Estimated by a model fitted to DFT

ML-estimated DFT-r2SCAN gives vacancy-mediated Na diffusion on the La sublattice in hexagonal La<sub>2</sub>O<sub>3</sub> (charge state -5) a migration barrier of 1.76 eV.
ML-estimated DFT-HSE06 gives F on As's site next to interstitial H in zinc-blende AlAs (F-43m) a binding energy (positive if they attract) (between neutral defects) of 2.25 eV.
surrogate DFT-HSE06 predicts that a pair made of W incorporated on the Zr sublattice and Na incorporated on the Zr sublattice (W<sub>Zr</sub>–Na<sub>Zr</sub>) in monoclinic ZrO<sub>2</sub> has a binding energy (positive if they attract) (Na_Zr(-3) + W_Zr(+2) → Na_Zr–W_Zr(-1)) of 1.61 eV.
surrogate DFT-HSE06 gives a pair made of a Be interstitial defect and S incorporated on the O sublattice (Be<sub>i</sub>–S<sub>O</sub>) in ZnGaInO<sub>4</sub> (P2/m, No. 10) (ordered alloy phase) a binding energy (positive if they attract) (S_O(+2) + Be_i(+2) → S_O–Be_i(+4)) of -0.99 eV.
surrogate DFT-HSE06 predicts that Br on O's site next to interstitial Ni in monoclinic HfO2 (P21/c) (remark: shallow levels aren't counted) has a transition level above valence band (-1/-2) of 5.51 eV.
ML-estimated DFT-HSE06 predicts that a pair made of a substitutional In impurity and a substitutional Cl impurity (In<sub>Ge</sub>–Cl<sub>Ge</sub>) in Ge has a binding energy (positive if they attract) (Cl_Ge(+3) + In_Ge(-1) → Cl_Ge–In_Ge(+2)) of 1.64 eV.
ML-DFT-HSE06 gives a pair made of a N interstitial defect and F incorporated on the O sublattice (N<sub>i</sub>–F<sub>O</sub>) in ZnO a binding energy (positive if they attract) (Fermi level at the valence band's top) of -0.95 eV.
ML-predicted DFT-HSE06 gives Mg on Ga's site next to Si on O's site in beta-Ga2O3 (C2/m) (remark: shallow levels aren't counted) a transition level above valence band (0/-1) of 3.17 eV.